Machine-learning estimates, not calculations

[estimated r2SCAN] SiC (F-43m), Mg(i) migration, 3C, neutral: migration barrier = 2.07 eV
[surrogate HSE06] ZrO2 (P21/c), V(Zr)-mediated Mn(Zr) diffusion, monoclinic, -1 charge state: migration barrier = 2.89 eV